Estimated by a model fitted to DFT

Calculations on O on N's site next to O on N's site in 2H-AlN with ML-estimated HSE06 yield a binding energy of the pair in charge state +2 of -0.59 eV. With ML-estimated HSE06, we obtain for a Cl atom at an interstitial site beside Mo replacing a Be atom in wurtzite BeO an association energy for Mo_Be(-2) + Cl_i(-1) → Mo_Be–Cl_i(-3) of 1.01 eV. With surrogate HSE06, we obtain for Sn on Zn's site next to interstitial vanadium (V, which isn't a vacancy) in wurtzite ZnO (space group P63mc) a complex binding energy for Sn_Zn^{••} + vanadium_i^{••} ⇌ (Sn_Zn-vanadium_i)^{••••} (positive = bound) of -1.61 eV. Calculations on the nearest-neighbour configuration of substitutional Zn on the Ge site and a vacancy left by a missing Ge atom in alpha-Ge with ML-HSE06 yield a binding energy with the Fermi level at the conduction band's bottom of -0.1 eV. With surrogate HSE06, we obtain for interstitial Cl next to interstitial Mn in diamond cubic Si (space group Fd-3m) a complex binding energy for total charge +1 of 0.99 eV. With ML-predicted HSE06, we obtain for the Si_O-Zn_Si pair in α-quartz SiO2 a binding energy (positive if they attract) (Si_O(0) + Zn_Si(-2) → Si_O–Zn_Si(-2)) of 0.95 eV. With ML-estimated HSE06, we obtain for F occupying one S site and a single Cl interstitial on neighbouring sites in 2H-MoS2 a binding energy with the Fermi level at the valence band's top of 0.21 eV. With estimated HSE06, we obtain for S at a site normally held by Si immediately neighbouring Be at a site normally held by Si in 4H-SiC (space group P63mc) a neutral complex dissociation energy of 4.93 eV. With surrogate HSE06, we obtain for an interstitial Ni atom next to a vacancy on the O sublattice in θ-Al2O3 a Fermi-level-dependent binding energy at the conduction band's bottom of 1.33 eV. With ML-predicted HSE06, we obtain for magnesium at a germanium site paired with yttrium at a germanium site in α-quartz GeO2 (space group P3121) a binding energy of the pair in charge state -1 of 1.59 eV. With surrogate HSE06, we obtain for a single Si atom replacing Al and an extra Co atom between lattice sites side by side in rhombohedral LaAlO3 (space group R-3c) a binding energy (positive if they attract) (Fermi level at the conduction band's bottom) of 0.43 eV. Calculations on Se on the O sublattice with interstitial O as its nearest neighbour in monoclinic ZrO2 with surrogate HSE06 yield a pair binding energy at total charge -2 of 0.42 eV.